# Values estimated by a neural network for materials that may not exist (not first-principles results)

cubic AuZn(110)/orthorhombic Sr2Si(100) junction; ML-r2SCAN+rVV10 (remark: this method failed a lab check); ideal work of separation (W_sep): 1.6 J/m²
Pt3Sn(111)/NbN(110) stack; ML-r2SCAN+rVV10 (remark: this method failed a lab check); separation work: 3.2 J/m²
1L α-In2Se3 (tetrahedral In down) supported on Cd(0001); ML-r2SCAN+rVV10 with HSE06 band edges (remark: this method failed a lab check); E_c − E_F at the interface: 0.1 eV
Rh(111)/CaCO3(10−14) stack; ML-r2SCAN+rVV10 with HSE06 band edges; E_c − E_F at the interface: 4.0 eV
a-Ge–As–Se (19 at.% Ge, 26 at.% As and 55 at.% Se); ML-r2SCAN+rVV10 (remark: a learned potential made the glass); modulus of elasticity in tension: 17 GPa
CsCl-type TbMg(100)/trigonal CaI2(0001) stack; ML-r2SCAN+rVV10 with HSE06 band edges (remark: this method failed a lab check; 4f levels left out); E_c − E_F at the interface: 0.4 eV
cubic PuLaCs2O6 (Fm-3m, no. 225); ML-r2SCAN+U; formation energy: -2.7 eV atom⁻¹
monoclinic Zr5O3 (C2, no. 5); ML-r²SCAN; shear modulus of elasticity: 90 GPa
tetragonal Cu2SrS2 (I4/mmm, no. 139); ML-r²SCAN; formation energy: -1.1 eV atom⁻¹
Pb(111) on Mo2N(101) (anti-anatase structure); ML-r2SCAN+rVV10 (remark: this method failed a lab check); separation work: 1.7 J/m²
La3Si on amorphous ZrO2 with 4.5 O/nm² between them; ML-r²SCAN (remark: a learned potential made the glass); unrelaxed W_sep: 4.1 J/m²
monoclinic Cr3GaS6 (Pm, no. 6); ML-r²SCAN; static ε_r: 11
trigonal MoSc7N9(0001) surface (P312, no. 149); ML-r²SCAN; E_surf: 1.3 J/m²
cubic HgRaFrSb (F-43m, no. 216); ML-r²SCAN; shear modulus of elasticity: 11 GPa
monoclinic W7H6ClAs5Zn (Cc, no. 9); ML-r2SCAN+rVV10; m_h: 2.1 m₀
hexagonal Nb2AlC(0001)/orthorhombic GeSe(100) junction; ML-r2SCAN+rVV10 (remark: this method failed a lab check); ideal work of separation (W_sep): 2.9 J/m²
cubic ordered ZnTe0.75S0.25(110) surface (P-43m, no. 215); ML-r²SCAN; ionization potential: 5.6 eV
a-Mg–Si–Te (10 at.% Mg, 25 at.% Si and 65 at.% Te); ML-r2SCAN+rVV10 (remark: a learned potential made the glass); dens.: 4.4 g/cm³
orthorhombic Ta2CuS4 (Pmc21, no. 26); ML-r²SCAN; bulk modulus K: 98 GPa
rhombohedral PdCoO2(0001)/rhombohedral MgTiO3(0001) stack; ML-r2SCAN+rVV10 with HSE06 band edges (remark: this method failed a lab check); E_c − E_F at the interface: 0.6 eV
trigonal Ca12Te2P6Se (P31m, no. 157), T/K = 300; ML-r2SCAN+rVV10; isotopically pure κ_ph: 1.5 W/mK
orthorhombic W9Ru3V4Zr8 (Imma, no. 74); ML-r²SCAN; estimated band gap E_g: 0.0 eV
L10-ordered AuFe(101) surface; ML-r²SCAN; r2SCAN-calculated fluorine adsorption energy ΔE_F: -1.0 eV
KMg4ZnTe5S6 (P-1); ML-r2SCANh; static ε_r: 13